Machine-learning estimates, not calculations

Compound, Space group, System, Method, Rate-limiting migration barrier [eV]
Ta, Im-3m, "Sr_Ta + V_Ta complex, bcc", estimated r2SCAN, 1.32